# Neural-network predictions for possibly hypothetical materials (not first-principles results)

Ba$_7$Zn$_3$Ge$_2$O$_{14}$ [P2$_1$] was studied in ML-r²SCAN, where its refr. index equals 1.90.
Nb12MoO33 [C2] was studied in ML-r²SCAN, where its refr. index equals 2.26.
Within ML-HSE06, of the electrons alone, at long wavelengths, VPO$_5$ [P2$_1$2$_1$2$_1$] is found to have a refr. index of 1.95.
AgAs$_3$O$_9$ [C2/c] was studied in ML-HSE, where its refr. index equals 2.05.
Within ML-r²SCAN, HfGe3O8 [Immm] is found to have a refr. index of 2.05.
Within ML-HSE06, of the electrons alone, at long wavelengths, Lu2Ge2O7 [P-1] is found to have a refr. index of 1.84.
Within ML-HSE, Cr$_2$Mo$_3$O$_{12}$ [Pbcn] is found to have a refr. index of 1.89.
Within ML-HSE, MgHfWO$_6$ [Pmn2$_1$] is found to have a refr. index of 2.08.
Within ML-HSE, Cs$_3$Pb$_2$P$_7$O$_{21}$ [P-1] is found to have a refr. index of 1.609.
Within ML-HSE, InSb31O48 [P1] is found to have a refr. index of 2.17.
LuUSn$_2$Cl$_9$O [P2$_1$/c] was studied in ML-r²SCAN and r²SCAN+rVV10, where its refr. index equals 1.95.
Ba2SrUO6 [I4/mmm] was studied in ML-HSE, where its refr. index equals 1.92.
Ni$_2$Be[B(OH)$_4$]$_2$(OH)$_4$ [P-1] was studied in ML-HSE, where its refr. index equals 1.615.
CuPdP$_2$O$_7$ [C2/c] was studied in ML-HSE, where its refr. index equals 1.80.
RbSbF5 [P1] was studied in ML-r²SCAN and r²SCAN+rVV10, where its refr. index equals 1.463.
TlSmF$_4$ [P1] was studied in ML-r²SCAN, where its refr. index equals 1.73.